# Properties predicted by machine learning

Task: estimate the ML-HSE06 with spin-orbit coupling where it matters, averaged at 300 K, over all directions result for AlHfO3 (P-31m, No. 162) (carriers: both).
Answer: direction-averaged hole mass from HSE06 0.6 m_e